Estimates, from a fitted model

For each compound: ML-estimated melting point [kelvin]; ML-estimated volume per atom [Å³]; ML-estimated compression modulus [GPa]; ML-estimated Debye temperature [kelvins]; ML-estimated coefficient of thermal conductivity [W/(m K)]
potassium calcium fluoride KCaF<sub>3</sub>: 1409, 16.75, 50, 420, 4.44
Br12 Er1 Ge3 I3: 504, 36.2, 11.1, 120, 0.474